Machine-learning estimates, not calculations

{"formula": "hexagonal magnesium (0001)/trigonal magnesium chloride (0001) stack", "xc": "ML-predicted r²SCAN+rVV10", "remark": "this method failed a lab check: work of separation", "work of separation [J/m^2]": 0.12}